Estimates from a network trained on simulations for known or invented materials:

monolayer GaSe on ZrN(100); ML-r2SCAN+rVV10; unrelaxed work of separation: 1.21 J/m²
IrO$_2$ (110)/monolayer ZrSe$_3$; ML-r2SCAN+rVV10; unrelaxed work of separation: 1.12 J/m²
NbN (100)/monolayer GaSe; ML-r2SCAN+rVV10; unrelaxed work of separation: 0.91 J/m²
monolayer PdSe2 on Os(10-10); ML-r2SCAN+rVV10; unrelaxed work of separation: 4.60 J/m²
In (101)/monolayer MoSe$_2$; ML-r2SCAN+rVV10; unrelaxed work of separation: 0.44 J/m²
Pb (110)/monolayer WSi$_2$N$_4$; ML-r2SCAN+rVV10; unrelaxed work of separation: 0.29 J/m²
CoSi$_2$ (111)/monolayer MoSe$_2$; ML-r2SCAN+rVV10; unrelaxed work of separation: 0.40 J/m²
monolayer HfSe2 on TiC(100); ML-r2SCAN+rVV10; unrelaxed work of separation: 0.48 J/m²